compound; functional; remark; Young's modulus of elasticity [GPa]
a-Ga–In–Se (18 at.% Ga, 18 at.% In and 64 at.% Se); ML-r2SCAN+rVV10; a learned potential made the glass; 31.1
amorphous S51B34P8Al7 oxide; ML-r2SCAN+rVV10; a learned potential made the glass; 44.4
a-Ca-Sc-Si-Hf-O-N (cation ratio Ca:Sc:Si:Hf = 69:13:13:5, N/(N+O) = 0.06); ML-r2SCAN+rVV10; a learned potential made the glass; 84
a-Si-B-O-N (cation ratio Si:B = 80:20, N/(N+O) = 0.55); ML-r2SCAN+rVV10; a learned potential made the glass; 154
a-In0.57Al0.29Zn0.14Ox; ML-r2SCAN+rVV10; a learned potential made the glass; 112
amorphous Hf53B13H25N9 at 2.757 g/cm³; ML-r2SCAN+rVV10; a learned potential made the glass; 202
a-Al0.48Si0.39Sr0.13Ox; ML-r2SCAN+rVV10; a learned potential made the glass; 85
amorphous Co54B19Y20Ga7; ML-r2SCAN; "a learned potential made the glass; the modulus is about 15% above a fully relaxed glass's"; 107
a-AlLaScOx (Al:La:Sc = 69:27:4); ML-r2SCAN+rVV10; a learned potential made the glass; 111
a-P0.73Zr0.27Ox; ML-r2SCAN+rVV10; a learned potential made the glass; 62
a-La–Ge–Si–Se (22 at.% La, 30 at.% Ge, 13 at.% Si and 35 at.% Se); ML-r2SCAN+rVV10; a learned potential made the glass; 45.1
a-Ge0.43Nb0.4Zr0.17Ox; ML-r2SCAN+rVV10; a learned potential made the glass; 65
amorphous In82H18 at 1.885 g/cm³; ML-r2SCAN+rVV10; a learned potential made the glass; 40.7
a-TiZnOx (Ti:Zn = 83:17); ML-r2SCAN+rVV10; a learned potential made the glass; 120
a-Al0.6P0.4Ox; ML-r2SCAN+rVV10; a learned potential made the glass; 87
a-B–C–N (41 at.% B, 30 at.% C and 29 at.% N, 1.626 g/cc); ML-r2SCAN+rVV10; a learned potential made the glass; 122
Ti–Si–P metallic glass (73 at.% Ti, 13 at.% Si and 14 at.% P, 2.917 g/cc); ML-r2SCAN+rVV10; a learned potential made the glass; 191
amorphous Ge27Cr26As18S29; ML-r2SCAN+rVV10; a learned potential made the glass; 53
a-La0.36Al0.32W0.32Ox; ML-r2SCAN+rVV10; a learned potential made the glass; 68
amorphous Hf63Al28Ti9 oxide; ML-r2SCAN+rVV10; a learned potential made the glass; 150
a-Ba0.71Zr0.29Ox; ML-r2SCAN+rVV10; a learned potential made the glass; 49.5
amorphous Co78Ni22; ML-r2SCAN; "a learned potential made the glass; the modulus is about 15% above a fully relaxed glass's"; 152
a-Si0.64Al0.19Hf0.17Ox; ML-r2SCAN+rVV10; a learned potential made the glass; 78
a-B0.6Li0.33Al0.07Ox; ML-r2SCAN+rVV10; a learned potential made the glass; 53